crystal, space group, theory, ħω_p [eV]
Co2Ni21Pt50, C2/c, ML-r2SCAN, 3.8
Li2In3Ga2AgAu, R3, ML-r2SCAN, 5.7
HfSc2Ni9, P4/mmm, ML-r2SCAN, 3.4
La3Ta3Al, C2/m, ML-r2SCAN, 2.3
Pt6TlGa5, P3, ML-r2SCAN, 3.8
NbNi4Al3, R-3m, ML-r2SCAN, 3.5
Os8Ir, I4/mmm, ML-r2SCAN, 7.8
Y2Co2GeC, Immm, ML-r2SCAN, 2.4
Sr2Pd4AgGe3, P-4m2, ML-r2SCAN, 4.6
TiSrB3, Cmcm, ML-r2SCAN, 3.4
LaYCo2, Amm2, ML-r2SCAN, 1.7
CrRhIr3, Cm, ML-r2SCAN, 4.2
Ba2Pd3Cu, R-3m, ML-r2SCAN, 3.5
Al2Sn3Bi7Rh11, P6/mmm, ML-r²SCAN+rVV10, 3.8
CaMg5Ga2, Immm, ML-r2SCAN, 4.7
Sn3RhAu4, P-3m1, ML-r2SCAN, 5.8
TaAgAu, P3m1, ML-r2SCAN, 5.5
Al3Si, Cmcm, ML-r2SCAN, 9.1
LaAuAl, Pnma, ML-r2SCAN, 2.9
Cr2Pd6Cu, Fmmm, ML-r2SCAN, 3.3
Ca2Zn4Sn3Ga, P-4m2, ML-r2SCAN, 4.5
Ta2AlSi, Amm2, ML-r2SCAN, 4.2
NbAu3, P4/mmm, ML-r2SCAN, 6.4
Ti4Tl15V22Si9Pb3, C2/m, ML-r2SCAN, 1.9
Mg2Ni4C, I4/mmm, ML-r2SCAN, 3.2
Lu2MnSi4, Amm2, ML-r2SCAN, 2.7
Pd4Ga3Si, Im-3m, ML-r2SCAN, 6.6
MgInSn6, Fm-3m, ML-r2SCAN, 8.0
Nb4InC2Bi, P-6m2, ML-r2SCAN, 4.4
Hf3PdPt2Rh2Al, Amm2, ML-r2SCAN, 3.4
Ba2ZnIr3Sb4, P-4m2, ML-r2SCAN, 3.9
Sc4Pd2Cu3, C2/m, ML-r2SCAN, 3.5